Machine-learning estimates, not calculations

With estimated DFT-HSE06, we obtain for Y on Hf's site next to a vacancy of Hf in monoclinic HfO2 [P21/c] an E$_{bind}$ ($\mathrm{Y_{Hf}}^{-1}$ + $\mathrm{V_{Hf}}^{+1}$ ⇌ ($\mathrm{Y_{Hf}}$–$\mathrm{V_{Hf}}$)$^{0}$, isolated defects minus complex) of 0.67 eV.
Calculations on $\mathrm{Be_{i}}$–$\mathrm{Y_{Ge}}$ in rutile GeO$_2$ [P4$_2$/mnm] with surrogate DFT-HSE06 (remark: shallow levels aren't counted) yield a (+1/+2) charge transition level above the VBM of 0.04 eV.
Calculations on $\mathrm{N_{i}}$–$\mathrm{Cd_{Ga}}$ in GaN with estimated DFT-HSE06 yield an E$_{bind}$ (neutral pair from neutral constituents, isolated defects minus complex) of 2.36 eV.
Calculations on $\mathrm{N_{i}}$–$\mathrm{Ti_{Zr}}$ in baddeleyite (ZrO$_2$) with surrogate DFT-HSE06 yield an E$_{bind}$ ($\mathrm{Ti_{Zr}}^{+2}$ + $\mathrm{N_{i}}^{+3}$ ⇌ ($\mathrm{Ti_{Zr}}$–$\mathrm{N_{i}}$)$^{+5}$, isolated defects minus complex) of 0.98 eV.
Calculations on S on O's site next to a vacancy of Ti in tetragonal SrTiO3 [I4/mcm] with surrogate DFT-HSE06 yield an E$_{bind}$ ($\mathrm{S_{O}}^{+4}$ + $\mathrm{V_{Ti}}^{0}$ ⇌ ($\mathrm{S_{O}}$–$\mathrm{V_{Ti}}$)$^{+4}$, isolated defects minus complex) of 4.43 eV.
With estimated DFT-HSE06, we obtain for $\mathrm{V_{La}}$–$\mathrm{Mg_{La}}$ in hexagonal La$_2$O$_3$ [P$\bar{3}$m1] (remark: shallow levels aren't counted) a (-4/-2) charge transition level above the VBM of 1.83 eV.
Calculations on $\mathrm{Fe_{i}}$–$\mathrm{Fe_{i}}$ in beta-Ga$_2$O$_3$ [C2/m] with ML-estimated DFT-HSE06 yield an E$_{bind}$ ($\mathrm{Fe_{i}}^{+1}$ + $\mathrm{Fe_{i}}^{+2}$ ⇌ ($\mathrm{Fe_{i}}$–$\mathrm{Fe_{i}}$)$^{+3}$, isolated defects minus complex) of -0.52 eV.
Calculations on $\mathrm{Cl_{i}}$–$\mathrm{Be_{Si}}$ in 3C-SiC with estimated DFT-HSE06 yield an E$_{bind}$ ($\mathrm{Be_{Si}}^{-1}$ + $\mathrm{Cl_{i}}^{+1}$ ⇌ ($\mathrm{Be_{Si}}$–$\mathrm{Cl_{i}}$)$^{0}$, isolated defects minus complex) of 2.32 eV.
With ML-predicted DFT-HSE06, we obtain for $\mathrm{Al_{In}}$–$\mathrm{Al_{Ga}}$ in monoclinic InGaZnO$_4$ [P2/m] (alloy with ordered site occupancy) (remark: shallow levels aren't counted) a (0/+1) charge transition level above the VBM of 0.09 eV.
Calculations on interstitial Be diffusion in zinc blende BAs (+2 charge state) with surrogate DFT-r2SCAN yield a migration barrier of 1.09 eV.
Calculations on a pair made of a vanadium interstitial and a S-for-Se substitution in 2H-WSe$_2$ with estimated DFT-HSE06 (remark: shallow levels aren't counted) yield a (0/+1) charge transition level above the VBM of 1.24 eV.
With surrogate DFT-HSE06, we obtain for $\mathrm{P_{In}}$–$\mathrm{F_{P}}$ in InP an E$_{bind}$ ($\mathrm{F_{P}}^{+1}$ + $\mathrm{P_{In}}^{+1}$ ⇌ ($\mathrm{F_{P}}$–$\mathrm{P_{In}}$)$^{+2}$, isolated defects minus complex) of 1.7 eV.
With surrogate DFT-HSE06, we obtain for $\mathrm{K_{i}}$–$\mathrm{F_{i}}$ in alpha-quartz SiO$_2$ an E$_{bind}$ ($\mathrm{F_{i}}^{-1}$ + $\mathrm{K_{i}}^{+1}$ ⇌ ($\mathrm{F_{i}}$–$\mathrm{K_{i}}$)$^{0}$, isolated defects minus complex) of 1.52 eV.
Calculations on $\mathrm{Mn_{i}}$–$\mathrm{Sc_{In}}$ in bixbyite In$_2$O$_3$ with ML-DFT-HSE06 yield an E$_{bind}$ (Fermi level at the host's own trapped hole's level, isolated defects minus complex) of 0.04 eV.
With ML-predicted DFT-HSE06, we obtain for $\mathrm{Si_{Al}}$–$\mathrm{Be_{Al}}$ in alpha-Al$_2$O$_3$ (remark: shallow levels aren't counted) a (-2/0) charge transition level above the VBM of 7.36 eV.
With ML-DFT-HSE06, we obtain for $\mathrm{Cl_{i}}$–$\mathrm{N_{C}}$ in cubic C [Fd$\bar{3}$m] (remark: shallow levels aren't counted) a (+1/+2) charge transition level above the VBM of 0.64 eV.
With estimated DFT-HSE06, we obtain for $\mathrm{Sc_{Zr}}$–$\mathrm{Ca_{Hf}}$ in monoclinic ordered Hf$_{0.5}$Zr$_{0.5}$O$_2$ [Pc] (alloy with ordered site occupancy) an E$_{bind}$ (n-type limit, E$_F$ = E$_c$, isolated defects minus complex) of -0.27 eV.
Calculations on interstitial Lu diffusion in ZnO (+3 charge state) with surrogate DFT-r2SCAN yield a migration barrier of 1.14 eV.
Calculations on $\mathrm{Sb_{Ge}}$–$\mathrm{Ga_{Ge}}$ in Ge with ML-estimated DFT-HSE06 yield an E$_{bind}$ ($\mathrm{Ga_{Ge}}^{-1}$ + $\mathrm{Sb_{Ge}}^{+1}$ ⇌ ($\mathrm{Ga_{Ge}}$–$\mathrm{Sb_{Ge}}$)$^{0}$, isolated defects minus complex) of 0.44 eV.
Calculations on interstitial Fe diffusion in β-Si$_3$N$_4$ (+2 charge state) with ML-estimated DFT-r2SCAN yield a migration barrier of 0.35 eV.
With ML-predicted DFT-r2SCAN, we obtain for Be-vacancy-assisted migration of Be-site W in wurtzite BeO (neutral) a migration barrier of 2.87 eV.
Calculations on $\mathrm{N_{S}}$–$\mathrm{C_{S}}$ in zinc blende ZnS [F$\bar{4}$3m] with ML-estimated DFT-HSE06 yield an E$_{bind}$ (neutral pair from neutral constituents, isolated defects minus complex) of 1.3 eV.